Surrogate-model predictions

{"compound": "Fm-3m LaH2(111) on P63/mmc TiSe(10-10)", "method": "ML-estimated r2SCAN+rVV10", "work of interfacial separation [J/m2]": 1.2}
{"compound": "V3Sb(110) [Pm-3n]/Cu15Si4(110) [I-43d] interface", "method": "ML-estimated r2SCAN+rVV10", "work of interfacial separation [J/m2]": 4.6}
{"compound": "Fd-3m Si(110) on Pa-3 RuS2(100)", "method": "ML-estimated r2SCAN+rVV10", "work of interfacial separation [J/m2]": 2.1}
{"compound": "TiAl-terminated Ti3AlN(111) (antiperovskite type) covered by Hf(0001)", "method": "ML-estimated r2SCAN+rVV10", "remark": "this method has passed no lab check, and failed one on pairs that react", "work of separation (WoS) [J/m2]": 3.9}
{"compound": "Mo2N(101) [I4_1/amd]/LaCuOSe(100) [P4/nmm] interface", "method": "ML-estimated r2SCAN+rVV10", "remark": "this method failed a lab check: work of separation", "work of interfacial separation [J/m2]": 2.9}
{"compound": "SrF2(111) [Fm-3m]/Ba3P2O8(0001) [R-3m] interface", "method": "ML-estimated r2SCAN+rVV10", "work of interfacial separation [J/m2]": 0.3}
{"compound": "I4/mmm MoSi2(110) on P-3m1 Pr2O3(0001)", "method": "ML-estimated r2SCAN+rVV10", "remark": "this method failed a lab check: work of separation", "work of interfacial separation [J/m2]": 1.3}
{"compound": "B-terminated YB2(0001) (aluminium diboride type) covered by CuAu(101)", "method": "ML-estimated r2SCAN+rVV10", "remark": "this method has passed no lab check, and failed one on pairs that react", "work of separation (WoS) [J/m2]": 3.7}